Estimated by a model fitted to DFT

According to ML-predicted HSE06, a Se atom occupying a Si site beside Ga on the Si site in silicon (remark: shallow levels aren't counted) has a +1/0 level, VBM-referenced of 0.97 eV.

According to ML-estimated HSE06, B on Al's site next to Sn on Al's site in wurtzite AlN (remark: shallow levels aren't counted) has an energy of the +2/+1 transition above the valence band top of 0 eV.

According to ML-HSE06, Be on Zr's site next to La on Zr's site in Hf0.5Zr0.5O2 in hafnia's polar orthorhombic form, with Hf and Zr in alternate (001) planes (remark: shallow levels aren't counted) has a thermodynamic charge transition level (-1/-3) from the valence band of 1.88 eV.

According to ML-estimated HSE06, Ca on the Ga sublattice and C substituting for Ga on neighbouring sites in β-Ga2O3 (remark: shallow levels aren't counted) has a +1/0 ionization level above the VBM of 0.97 eV.

According to estimated HSE06, an extra Zn atom between lattice sites paired with F on the O sublattice at nearest-neighbour distance in B4 ZnO (remark: shallow levels aren't counted) has a transition level above valence band (+3/+1) of 2.13 eV.

At the estimated HSE06 level, a Cl atom occupying a C site next to a Co_i interstitial in 4H-SiC (remark: shallow levels aren't counted) shows a transition level for +1/0 relative to the VBM of 2.3 eV.

At the estimated HSE06 level, the nearest-neighbour configuration of Na at a site normally held by Hf and a single In atom replacing Hf in monoclinic HfO2 (remark: shallow levels aren't counted) shows a transition level for +1/0 relative to the VBM of 0.49 eV.

At the surrogate HSE06 level, Li on Al's site next to a vacancy of Al in alpha-Al2O3 (remark: shallow levels aren't counted) shows a (-2/-3) level measured from the valence band maximum of 2.15 eV.

According to estimated HSE06, the N vacancy paired with interstitial Co in bulk hexagonal BN (remark: shallow levels aren't counted) has a (+1/0) level measured from the valence band maximum of 3.25 eV.

According to surrogate HSE06, substitutional sodium on the tin sublattice beside a Hf_Sn substitution in rutile SnO2 (remark: shallow levels aren't counted) has a thermodynamic -2/-3 level above the valence band of 1.85 eV.